ML estimates for known or invented materials (not first-principles results)

ML-r2SCAN with HSE06 band edges run on In4Hf3S12 [P-1], interstitial Hf (remark: further charges may be stable) finished: donor level (+/0) above E_v = 2.0 eV
ML-r2SCAN with HSE06 band edges run on AgPtGaO4 (silver platinum gallium oxide) [P3m1, No. 156], Ag monovacancy (remark: further charges may be stable) finished: donor level (+/0) above E_v = 0.2 eV
ML-r2SCAN with HSE06 band edges run on zinc gallate [Fd-3m, No. 227], Sn-on-Zn substitution (remark: further charges may be stable) finished: donor level (+/0) above E_v = 4.0 eV
ML-HSE06 hybrid DFT run on C7H19IN2 [P21, No. 4], O-on-N substitution (remark: further charges may be stable) finished: donor level (+/0) above E_v = 2.7 eV
ML-r2SCAN with HSE06 band edges run on Mg2Zn3SeS4 [I-4m2, No. 119], Al-on-Zn substitution (remark: further charges may be stable) finished: donor level (+/0) above E_v = 3.4 eV
ML-r2SCAN with HSE06 band edges run on Sr2GaGeN [P21/m, No. 11], Si-on-Ga substitution (remark: further charges may be stable) finished: donor level (+/0) above E_v = 0.5 eV
ML-HSE06 hybrid DFT run on C10H14Mn2I2N4Se2 [P21/c], I vacancy (remark: further charges may be stable) finished: donor level (+/0) above E_v = 2.4 eV
ML-HSE06 hybrid DFT run on Pr5Si2O8(SeO3)3F [P-1], C on O's site (remark: further charges may be stable; 4f levels left out) finished: donor level (+/0) above E_v = 2.8 eV
ML-r2SCAN with HSE06 band edges run on MgBeS2 (magnesium beryllium sulfide) [I-42d, No. 122], La-on-Mg substitution (remark: further charges may be stable) finished: donor level (+/0) above E_v = 3.6 eV
ML-HSE06 hybrid DFT run on Sc2S3 [P-1], Hf on Sc's site (remark: further charges may be stable) finished: donor level (+/0) above E_v = 2.2 eV
ML-r2SCAN with HSE06 band edges run on Hf3N4 [I-43d], Nb on Hf's site (remark: further charges may be stable) finished: donor level (+/0) above E_v = 1.7 eV
ML-DD-RSH-CAM run on Na4CeO4 (sodium cerium oxide) [C2/m, No. 12], O monovacancy (remark: further charges may be stable) finished: donor level (+/0) above E_v = 4.5 eV
ML-r2SCAN+rVV10 with HSE06 band edges run on SiS2 [P21/c], P on Si's site (remark: further charges may be stable) finished: donor level (+/0) above E_v = 2.5 eV
ML-HSE06 hybrid DFT run on AgIn2AsTe2 [I-4m2, No. 119], H in an interstitial position (remark: further charges may be stable) finished: donor level (+/0) above E_v = 0.5 eV
ML-HSE06 hybrid DFT run on dimagnesium carbide [Fm-3m, No. 225], Li in an interstitial position (remark: further charges may be stable) finished: donor level (+/0) above E_v = 1.4 eV
ML-r2SCAN with HSE06 band edges run on Ba3MoN4 [Pmn21], interstitial Mo (remark: further charges may be stable) finished: donor level (+/0) above E_v = 2.3 eV
ML-DD-RSH-CAM run on In2AlAs3 [Cc], As vacancy (remark: further charges may be stable) finished: donor level (+/0) above E_v = 0.9 eV
ML-HSE06 hybrid DFT run on Li6NCl3 [Ibca, No. 73], interstitial Cl (remark: further charges may be stable) finished: donor level (+/0) above E_v = 0.9 eV
ML-r2SCAN with HSE06 band edges run on ScAlN2 (scandium aluminum nitride) [Pmc21, No. 26], Nd-on-Sc substitution (remark: further charges may be stable; 4f levels left out) finished: donor level (+/0) above E_v = 0.3 eV
ML-HSE06 hybrid DFT run on MnSn2O5 [Cmcm], Al on Sn's site (remark: further charges may be stable) finished: donor level (+/0) above E_v = 0.3 eV
ML-HSE06 hybrid DFT run on ZnWN2 [P63/mmc], Al on Zn's site (remark: further charges may be stable) finished: donor level (+/0) above E_v = 1.0 eV
ML-HSE06 hybrid DFT run on CdZn4Te4S [Imm2, No. 44], Mo-on-Cd substitution (remark: further charges may be stable) finished: donor level (+/0) above E_v = 0.6 eV
ML-DD-RSH-CAM run on LiWAsO6 [P42nm, No. 102], O monovacancy (remark: further charges may be stable) finished: donor level (+/0) above E_v = 3.8 eV
ML-HSE06 hybrid DFT run on Cd3TiO5 [P4/nmm], Ni on Cd's site (remark: further charges may be stable) finished: donor level (+/0) above E_v = 0.9 eV